Rough figures, taken from calculations and perturbed at random.

Approximate HSE06 hybrid DFT metastable (−1/−2) thermodynamic transition level above the valence band edge for a B–P defect pair (B(Si)–P(Si)) in sinoite (Si2N2O): 4.5 eV.
Turning to interstitial O (O(i)) diffusion in orthorhombic YF3 (-2 charge state), the approximate HSE06 hybrid DFT Em in the (1 0 0) plane amounts to 1.12 eV.
Checked the approximate HSE06 hybrid DFT binding energy (neutral defects, positive = bound) for a Ti–Zr defect pair (Ti(Al)–Zr(Al)) in AlN and got 0.43 eV.
For a system consisting of Al on Ge's site next to Al on Ge's site in diamond-cubic Ge (Fd-3m), the approximate r2SCAN meta-GGA lowest energy found at a separation of 4.71 Å relative to the nearest-neighbor pair (charge state -2) is about -0.5 eV.
Q: What is the approximate HSE06 hybrid DFT E_seg (from bulk Si) for Na as an interstitial at the interface of Ge on Si(001) (1.69×10¹⁴ per cm²)? A: about -0.3 eV.
Using approximate r2SCAN meta-GGA, we find that the solute–vacancy pair binding energy (negative = repulsive) for vacancy-assisted diffusion of substitutional Ag on Ni sites in Ni is 0.25 eV.
Based on approximate r2SCAN meta-GGA, the unrelaxed work of adhesion for largely disordered Ba3Mo on amorphous Al2O3, interfacial oxygen 7 nm⁻² (remark: a learned potential made the glass) is estimated at 2.11 J m⁻².
